# Output of a DFT surrogate for materials that may not exist

CoFe2(331) surface (space group F-43m, No. 216) by ML-r2SCAN -> work function 4.3 eV